In place of calculations or measurements, all entries below give a machine-learned model's estimate of what the named method would yield. Some random noise has been added.

In ML-predicted HSE06, the neutral-pair binding energy (positive when the pair is more stable than its separate neutral parts) associated with the 1NN complex of Bi on the O sublattice with a single C atom replacing O in La2O3 (P-3m1) is about 1.4 eV.
For a pair of adjacent defects in zinc-blende InP comprising substitutional H on the P site and Hf substituting for In, ML-predicted HSE06 gives the neutral-pair binding energy (positive when the pair is more stable than its separate neutral parts) as 0.8 eV.
In this work, the binding energy (neutral pair relative to its separate neutral parts, positive if bound) for Ag at an interstitial site as a nearest neighbour of Cr at an interstitial site in rutile SnO2 at the ML-predicted HSE06 level is about 0.6 eV.
For the nearest-neighbour configuration of interstitial S and substitutional Nb on the Zn site in zinc-blende ZnS, the neutral-pair binding energy at the ML-predicted HSE06 level of theory is 3.2 eV.
For a vacancy on the Ge sublattice with Fe at a site normally held by Ge as its nearest neighbour in quartz-type GeO2, the pair binding energy (neutral charge states, negative if unbound) at the ML-predicted HSE06 level of theory is about 3.4 eV.
When a single Cl interstitial paired with the N_P substitutional defect at nearest-neighbour distance in InP is treated with ML-predicted HSE06, the binding energy (neutral pair relative to its separate neutral parts, positive if bound) is 0.9 eV.
If ML-predicted HSE06 is used for a complex of Sb occupying one O site and a single Li interstitial at nearest-neighbour separation in quartz-type GeO2, the resulting defect-pair binding energy (all species neutral, positive for attraction) is 1.8 eV.
Modelling one Hf atom in place of a host Mg atom as a nearest neighbour of S occupying one O site in rock-salt MgO with ML-predicted HSE06, one finds that the pair stabilization energy (energy saved by combining two neutral defects into a neutral complex) is about -0.21 eV.
The ML-predicted HSE06 result for the pairing energy (isolated neutral defects minus neutral pair, positive if bound) of a single S atom replacing O immediately neighbouring Sb occupying one O site in BeO is about 0.35 eV.
